Estimated by a model fitted to DFT

estimated r2SCAN run on HfO2, C_O–V_O pair [-2], monoclinic finished: long-range migration barrier = 3.12 eV
estimated r2SCAN run on InP [F-43m], migration of interstitial N, zinc-blende, charge -1 finished: migration energy = 1.6 eV
ML-predicted r2SCAN run on Y2O3 [Ia-3], vacancy-mediated Cl_O (V_O partner) with charge +1, bixbyite finished: energy barrier for diffusion (excluding formation) = 2.76 eV
ML-estimated r2SCAN run on fcc Pt, Pt-site Fe with an adjacent Pt vacancy finished: diffusion barrier = 1.27 eV
surrogate r²SCAN run on ZrO2 [P21/c], vanadium migration by the interstitial mechanism, monoclinic, charge +5 finished: migration barrier = 2.01 eV
ML-r2SCAN run on YOF, interstitial Lu [+3], rhombohedral finished: migration barrier = 2.29 eV
estimated r2SCAN run on SiO2 [P3221], interstitially diffusing I with charge +3, α-quartz finished: migration barrier = 0.71 eV
ML-estimated r2SCAN run on Si2N2O [Cmc21], Pt on interstitial sites in charge state +2, orthorhombic finished: migration barrier = 0.82 eV